Estimated by a model fitted to DFT

monoclinic Ir4Si5(001) covered by TaN(10-11) (P-62m) was studied in estimated r2SCAN+rVV10, where its work of interfacial separation equals 3.12 J m-2.

orthorhombic IrSi(011) covered by hexagonal Ti(0001) was studied in estimated r2SCAN+rVV10, where its work of interfacial separation equals 4.69 J m-2.